Estimates, from a fitted model

# ML-estimated volume per atom [Å³ per atom]
GeIrAu<sub>2</sub> = 15.8
Cs<sub>2</sub>HgGe<sub>3</sub>S<sub>8</sub> = 28
Nb2Se4O13 = 14.5
Ce<sub>2</sub>W<sub>2</sub>C<sub>3</sub> = 15.4
Gd<sub>2</sub>WO<sub>6</sub> = 13.2
H2I2N2TeZr6 = 17.9
Er0.9Tb0.1Fe2Ge2 = 16.3
LaAs<sub>13</sub> = 23
MoO2F2 = 14.1
LaTaS<sub>4</sub> = 22
Ca<sub>2</sub>GaAu = 25
Tm<sub>3</sub>MnSb<sub>7</sub> (Cmcm, no. 63) = 25
CdSnCl<sub>6</sub> (P4<sub>2</sub>/mmc, no. 131) = 26
LiGa<sub>2</sub>Au (Fm-3m, no. 225) = 15.6
Zn0.7Hg0.3 = 17.6
YH<sub>6</sub>Se<sub>2</sub>NO<sub>9</sub> (P2<sub>1</sub>/c, no. 14) = 11.4
SnW<sub>3</sub>O<sub>8</sub> = 12.5
Ru<sub>0.06</sub>Mo<sub>0.94</sub>SO = 14.7
BaHN = 17.7
LiErS<sub>2</sub>O<sub>8</sub> = 12.2
Rb<sub>2</sub>Mn<sub>3</sub>P<sub>2</sub>CO<sub>11</sub> = 13.6
C<sub>7</sub>H<sub>6</sub>Br<sub>2</sub>O<sub>3</sub>N = 12.3
Zn<sub>10</sub>Si<sub>3</sub>H<sub>4</sub>O<sub>18</sub> = 11.8
PrZnGe = 22
Rb2ZnGe2Se6 = 29
Rb<sub>2</sub>Ga<sub>2</sub>Sb<sub>2</sub>S<sub>9</sub> = 27
TaH4Rb3N2F6 = 14.8
Ba<sub>3</sub>TlAg<sub>3</sub>SbAs<sub>3</sub> = 28
Te<sub>2</sub>CoClO<sub>5</sub> = 15.9
AlRu<sub>3</sub> = 13.7
K2Mn3(SeO3)4 = 15.4
CaFe<sub>3</sub>P<sub>2</sub>Pd<sub>17</sub> = 14.7